Machine-learning estimates, not calculations

{"compound": "4H-SiC", "system": "vacant C site with the Si interstitial as its nearest neighbour", "method": "estimated HSE06", "remark": "shallow levels aren't counted", "energy of the +2/+1 transition above the valence band top [eV]": 1.15}